# Properties predicted by machine learning for materials that may not exist

Crystal & Theory & E$_{v}$(film) - E$_{v}$(substrate) [eV] \\
\hline
CaMg$_{2}$Bi$_{2}$(0001) on a triclinic HfZrO$_{4}$(001) [baddeleyite (001)] substrate & ML-r2SCAN+rVV10 with HSE06 band edges & 4.9 \\
P-3m1 Rb2PtC2(11-20) on P-1 Nb2Se9(010) & ML-r2SCAN+rVV10 with HSE06 band edges & 0.6 \\
cubic GaN(110) on a HfSe$_{3}$(001) substrate & ML-r2SCAN+rVV10 with HSE06 band edges & -0.4 \\
AgCu$_{2}$PS$_{4}$(110) on an AlGaAs$_{2}$(100) [zincblende (110)] substrate, coincidence cell 4 & ML-r2SCAN+rVV10 with HSE06 band edges & -0.6 \\
PbF$_{2}$(111) on a CdTe(110) substrate & ML-r2SCAN+rVV10 with HSE06 band edges & -2.5 \\
NaScO$_{2}$(0001) on a CaB$_{2}$O$_{4}$(001) substrate & ML-r2SCAN+rVV10 with HSE06 band edges & 3.0 \\
SiSe$_{2}$(010) on a Li$_{2}$ZrF$_{6}$(10-10) substrate & ML-r2SCAN+rVV10 with HSE06 band edges & 4.1 \\
Ta$_{2}$O$_{5}$(110) on a NiSi$_{3}$P$_{4}$(100) substrate, coincidence cell 2 & ML-r2SCAN+rVV10 with HSE06 band edges & -3.4 \\
tetragonal GeO$_{2}$(100) on a Bi$_{2}$O$_{2}$Te(103) substrate & ML-r2SCAN+rVV10 with HSE06 band edges & -3.5 \\
R-3m NaHF2(01-12) on Pmc21 ScAlN2(010) [wurtzite (10-10)] & ML-r2SCAN+rVV10 with HSE06 band edges & -6.1 \\
Pmn21 Cu3PSe4(010) on P42/mnm GeO2(110) & ML-r2SCAN+rVV10 with HSE06 band edges & 3.3 \\
CaMg$_{2}$Sb$_{2}$(0001) on an AlP(110) substrate & ML-r2SCAN+rVV10 with HSE06 band edges & 1.2 \\
hexagonal CdS(11-20) on a Li$_{2}$AgSb(110) substrate & ML-r2SCAN+rVV10 with HSE06 band edges & -2.6 \\
NiPS$_{3}$(001) on a Cu$_{2}$O(111) substrate & ML-r2SCAN+rVV10 with HSE06 band edges & -1.2 \\
Ge$_{2}$As$_{2}$Te$_{5}$(0001) on a Ca$_{3}$BiN(110) substrate & ML-r2SCAN+rVV10 with HSE06 band edges & -0.7 \\
orthorhombic Sr3GeO(010)/tetragonal K2PtCl4(201) junction, coincidence cell 2 & ML-r2SCAN+rVV10 with HSE06 band edges & 2.8 \\
MgTi$_{2}$O$_{5}$(001) on a Sc$_{2}$Se$_{3}$(001) substrate & ML-r2SCAN+rVV10 with HSE06 band edges & -2.7 \\
LaCuO$_{2}$(01-12) on a Ge$_{3}$N$_{4}$(10-10) substrate & ML-r2SCAN+rVV10 with HSE06 band edges & 0.0 \\
CaPtF$_{6}$(01-12) on a hexagonal MoTe$_{2}$(0001) substrate & ML-r2SCAN+rVV10 with HSE06 band edges & -3.7 \\
Ba$_{2}$ZrS$_{4}$(001) on a CaF$_{2}$(110) substrate & ML-r2SCAN+rVV10 with HSE06 band edges & 4.5 \\
CaHCl(001) on a SiC(100) (F-43m) substrate & ML-r2SCAN+rVV10 with HSE06 band edges & -1.6 \\
MgMoN$_{2}$(0001) on a rhombohedral GeTe(11-20) substrate & ML-r2SCAN+rVV10 with HSE06 band edges & 0.5 \\
I41/a SrAu2O4(100) on Pn-3m Cu2O(111) & ML-r2SCAN+rVV10 with HSE06 band edges & -1.0 \\
Cmce LaOS(110) on P-42m AgIn5Se8(001) & ML-r2SCAN+rVV10 with HSE06 band edges & 1.2 \\